Estimated by a model fitted to DFT

crystal; method; remark; result
MgSiN₂(100) with a Be(0001) overlayer; ML-predicted r²SCAN+rVV10; this method failed its lab check; work of interfacial separation per unit area 1.7 J/m^2
P6₂22 NbGe₂(0001)/Pm3̄m ThRh₃(111) stack; ML-predicted r²SCAN+rVV10; -; interface separation energy 3.8 J/m^2
Pnma Pt₂Ge₃(001)/Pmc2₁ AlInN₂(010) [wurtzite (10-10)] stack; ML-predicted r²SCAN+rVV10; this method failed a lab check: work of separation; interface separation energy 2.9 J/m^2
Cmc2₁ Bi₂SiO₅(100)/Pnma Ca₂SiO₄(010) stack; ML-predicted r²SCAN+rVV10; -; interface separation energy 1.7 J/m^2